Estimates for ideal, clean interfaces

## C2/c Li3TaO4(001) on Fm-3m HfO2(111)
surrogate r2SCAN+rVV10 results
work of interfacial separation: 1.39 J m⁻²

## I4/mmm SrGa4(112) on Fm-3m NdTe(100)
surrogate r2SCAN+rVV10 results
work of interfacial separation: 1.18 J m⁻²

## Na(110) on Mo-ended Mo3Si(110) (A15 structure)
surrogate r2SCAN+rVV10 results
remark: this method has passed no lab check, and failed one on pairs that react
work of separation (WoS): 1.42 J m⁻²

## body-centered cubic Mo (110) on trigonal SiTe2 (01-11)
surrogate r2SCAN+rVV10 results
work of interfacial separation: 3.29 J m⁻²

## tetragonal TiAl3 (112) on body-centered cubic Nb (110)
surrogate r2SCAN+rVV10 results
work of interfacial separation: 3.75 J m⁻²

## hexagonal WN (10-12) on orthorhombic Cr3C2 (100)
surrogate r2SCAN+rVV10 results
work of interfacial separation: 6.33 J m⁻²

## hexagonal SrAg5 (0001) on cubic Fe (110)
surrogate r2SCAN+rVV10 results
work of interfacial separation: 2.53 J m⁻²

## R-3m MoB2(10-14) on Cmcm ScGe2(001)
surrogate r2SCAN+rVV10 results
work of interfacial separation: 2.48 J m⁻²